Task: estimate the ML-r2SCAN result for Ca8MgAu2 (I-4m2).
Answer: shear modulus 9.4 GPa

Q: What does ML-r²SCAN+rVV10 give for CaInN (Cmc21)?
A: The shear modulus is 39.9 GPa.

Q: What does ML-r2SCAN give for Ta4Al7B24 (P6mm)?
A: The shear modulus is 147 GPa.

Q: What does ML-r2SCAN give for Zr4FeTe (I422)?
A: The shear modulus is 42.8 GPa.

Task: estimate the ML-r²SCAN+U result for Cu6PdPtO6 (P-1).
Answer: shear modulus 24.1 GPa

Q: What does ML-r2SCAN give for LaNd3Al2Ga6Pt4N4 (P4/mmm)?
A: The shear modulus is 64 GPa.

Task: estimate the ML-r2SCAN result for Sc3Ir4Zn (P4/mmm).
Answer: shear modulus 87 GPa

Q: What does ML-r²SCAN+rVV10 give for H4Si2C2OF2 (Imm2)?
A: The shear modulus is 13.9 GPa.